Q: What does ML-r2SCAN+U give for Cr₃Nb₆O₁₁ (space group P3̄, No. 147)?
A: The spin-orbit-corrected formation energy per atom is -2.37 eV per atom.